Rough figures, taken from calculations and perturbed at random

Task: estimate the approximate HSE06 result for the Mg_Ti-H_i complex in anatase TiO2.
Answer: reaction energy gain for Mg_Ti(-2) + H_i(+1) → Mg_Ti–H_i(-1) 0.15 eV

Task: estimate the approximate HSE06 result for F substituting for O next to Ga substituting for Mg in rock-salt MgO.
Answer: energy released by the reaction F_O(+1) + Ga_Mg(-1) → F_O–Ga_Mg(0) 0.95 eV

Q: What does approximate HSE06 give for O on S's site next to Se on S's site in 2H-MoS2 (P63/mmc)?
A: The pair binding energy (O_S(0) + Se_S(0) → O_S–Se_S(0)) is -0.15 eV.

Q: What does approximate HSE06 give for Mg at an Al site beside substitutional Mg on the Al sublattice in 2H-AlN?
A: The binding energy (positive if they attract) (Mg_Al(-1) + Mg_Al(0) → Mg_Al–Mg_Al(-1)) is 0.24 eV.